Read every value below as a machine-learned estimate of what the stated method would give, not as a calculation or measurement. Some random noise has been added.

Result for the Bi-Pt pair (Bi_Si–Pt_i) in diamond cubic Si (Fd-3m, No. 227), ML-predicted HSE06 level, binding energy Eb (neutral pair from neutral constituents, positive = bound): 0.6 eV.
Our ML-predicted HSE06 estimate of the total neutral-cluster binding energy for the dopant-decorated vacancy SBi3V in elemental silicon-I is about 8.3 eV.
We report the ML-predicted HSE06 pair binding energy (neutral pair from neutral constituents, positive if bound) for interstitial Al next to interstitial Ru in diamond cubic Si (Fd-3m) as about 1.50 eV.
For one Cu atom in an interstitial position attached to a cluster of three P substituted next to a vacancy in diamond-cubic germanium (Fd3̄m), the capture energy (drop in energy on adding one neutral interstitial to the neutral cluster) expected from ML-predicted HSE06 is 3.4 eV.
For a system consisting of a monovacancy with one Sn and two Ge substituted in its first shell in diamond cubic elemental silicon (remark: all defects neutral), the ML-predicted HSE06 total vacancy-dopant binding energy is 2.1 eV.
Result for the Au_i defect added to the InV complex in Ge, ML-predicted HSE06 level, interstitial trapping energy (energy before capture minus energy after, neutral charge states throughout): 3.78 eV.
According to ML-predicted HSE06, the E$_{bind}$ (energy cost of separating the pair) for neutral pair from neutral constituents for a pair made of a W dopant on a Ge site and an As dopant on a Si site in zinc-blende Si$_{0.5}$Ge$_{0.5}$ (ordered mixed crystal) equals 1.7 eV.
With ML-predicted HSE06, the total cluster binding energy for a vacancy whose nearest neighbours include one In and one C in diamond-cubic Ge (Fd-3m) (remark: all defects neutral) is 0.91 eV.
Question: For the defect in diamond-cubic Ge (Fd-3m) made by adding an interstitial Co atom to the dopant-decorated vacancy Mg3V, what is the interstitial trapping energy (energy before capture minus energy after, neutral charge states throughout) in ML-predicted HSE06? Answer: about 1.89 eV.
ML-predicted HSE06 binding energy (positive if they attract) (between neutral defects) for Fe on Ge's site next to interstitial Al in zinc-blende SiGe (F-43m, an ordered alloy): about 2.62 eV.
Method: ML-predicted HSE06; property: association energy (isolated defects minus complex) for neutral pair from neutral constituents; structure: a scandium interstitial next to a boron interstitial in silicon (Si); value: about 2.34 eV.
Entry for a vacancy decorated with one In and three Mg on adjacent substitutional sites in silicon-I: ML-predicted HSE06 total association energy (energy released when the vacancy and all dopants come together, all species neutral) = about 6.4 eV.
